Estimates for ideal, clean interfaces

## Pm-3m NdB6(111) on P6/mmm AlB2(0001)
ML-r2SCAN+rVV10 results
ideal work of separation (W_sep): 2.43 J m⁻²